Output of a DFT surrogate for known or invented materials.

With ML-DFT (r2SCAN), we obtain for CaPdFeSb2 in #99 an Im ε_inter at ħω = 5 eV of 7.4.

With ML-r²SCAN+rVV10, we obtain for a film of CdTe(110) [F-43m] on SrAg5(0001) [P6/mmm] a shortest interatomic distance across the interface of 2.7 angstrom.

With ML-r²SCAN+U and HSE06, we obtain for Zn2MnWO6 in #14 a sum of infrared (IR) band intensities of 10544 km/mol.

Calculations on HgMo6Te8 in P2/m with ML-DFT (r2SCAN) yield a total magnetic moment per atom of 0.00 μB/atom.

Calculations on AgZnTeS4 in #74 with ML-DFT (r2SCAN) yield a minimum unscreened ħω_p over polarizations of 1.6 eV.

Calculations on SrYAgTe2O in #63 with ML-r²SCAN shifted to the HSE06 gap yield an optical anisotropy Δn (589 nm) of 0.17.

With ML-DFT (r2SCAN), we obtain for Zn3AuIn3Ge2 in #189 an Im ε_inter at ħω = 1.25 eV of 66.

Calculations on Fr3La3CeS8 in #166 with ML-r²SCAN+rVV10 shifted to the HSE06 gap yield a direct absorption onset at α = 1 μm⁻¹ of 2.8 eV.